# Properties predicted by machine learning for possibly hypothetical materials

Si3Pd3S8 [No. 193] | ML-HSE | estimated band gap: 2.03 eV